Properties predicted by machine learning for materials that may not exist (not calculations).

- tetragonal Ca4LaPd5 (P4/mmm, tetragonal): ML-r2SCAN E_form -0.69 eV per atom
- monoclinic CsInGeCl6 (P21, monoclinic): ML-r²SCAN+rVV10 modulus of rigidity (G) 5.5 GPa
- ML GeS on an Os(0001) electrode: ML-r²SCAN+rVV10 unrelaxed work of adhesion 2.40 J/m2
- PdCrScO6 (Pm): ML-r²SCAN+U predicted electronic band gap 0.24 eV